Rough figures, taken from calculations and perturbed at random

crystal  space group  case  functional  remark  result
diamond cubic Si  Fd-3m  N on Si's site next to Zn on Si's site  approximate DFT-HSE06  -  association energy for Fermi level at the conduction band minimum (positive if bound) 1.36 eV
AlN  -  complex formed by substitutional germanium on the aluminum site and substitutional titanium on the aluminum site (GeAl–TiAl)  approximate DFT-HSE06  -  association energy for Ge_Al^{-} + Ti_Al^{-} -> (Ge_Al–Ti_Al)^{2-} (positive if bound) 0.23 eV
quartz (SiO2)  P3221, no. 154  complex formed by substitutional magnesium on the silicon site and an interstitial fluorine atom (Mg_Si–F_i)  approximate DFT-HSE06  Mg_Si–F_i(+2) can rearrange into a lower defect; the host may rearrange around Mg_Si–F_i(+2); Mg_Si–F_i can rearrange into a lower defect; the host may rearrange around Mg_Si(+1); a lower state of Mg_Si(+1) may be missing; F_i(+1) can rearrange into a lower defect; F_i can rearrange into a lower defect  association energy for Mg_Si^{+} + F_i^{+} -> (Mg_Si–F_i)^{2+} (positive if bound) 1 eV
α-Al2O3  -  complex formed by substitutional gallium on the aluminum site and substitutional zirconium on the aluminum site (GaAl–ZrAl)  approximate DFT-HSE06  -  association energy for Ga_Al^{0} + Zr_Al^{-} -> (Ga_Al–Zr_Al)^{-} (positive if bound) 2.01 eV
bixbyite In2O3  Ia-3, no. 206  complex formed by substitutional aluminum on the indium site and substitutional gallium on the indium site (AlIn–GaIn)  approximate DFT-HSE06  -  association energy for neutral pair from neutral constituents (positive if bound) -0.34 eV
zinc-blende SiGe  -  complex formed by substitutional carbon on the silicon site and substitutional carbon on the silicon site (CSi–CSi), ordered alloy structure  approximate DFT-HSE06  C_Si–C_Si can rearrange into a lower defect; C_Si(0) can rearrange into a lower defect  association energy for neutral pair from neutral constituents (positive if bound) -0.16 eV
ferroelectric orthorhombic HfO2  -  complex formed by substitutional silicon on the hafnium site and substitutional titanium on the hafnium site (SiHf–TiHf)  approximate DFT-HSE06  -  trap level Et − Ev (0/−) 3.56 eV
monoclinic ZrO2  P21/c, no. 14  complex formed by substitutional carbon on the oxygen site and substitutional titanium on the zirconium site (CO–TiZr)  approximate DFT-HSE06  -  association energy for C_O^{2+} + Ti_Zr^{0} -> (C_O–Ti_Zr)^{2+} (positive if bound) 1.42 eV
rock-salt TiC  -  silicon–vacancy pair moving on the titanium sublattice  approximate DFT-r2SCAN  The C atoms round a vacancy of Ti can bond to each other in many ways, of which a search meets only some  barrier to long-range migration in three dimensions 5.86 eV
β-Ga2O3  -  interstitial lithium diffusion, +1 charge state  approximate DFT-r2SCAN  -  [0 1 0] migration barrier 0.06 eV
4H-SiC  P63mc  vanadium (V, which isn't a vacancy) on Si's site next to a vacancy of Si  approximate DFT-HSE06  vanadium_Si–v_Si(-4) may not be converged; vanadium_Si–v_Si can rearrange into a lower defect; v_Si can rearrange into a lower defect  association energy for vanadium_Si^{-} + V_Si^{3-} -> (vanadium_Si–V_Si)^{4-} (positive if bound) 0.03 eV
zircon-type ZrSiO4  -  interstitial manganese diffusion, +3 charge state, unpaired electrons: 4  approximate DFT-HSE06  -  [0 0 1] migration barrier 1.29 eV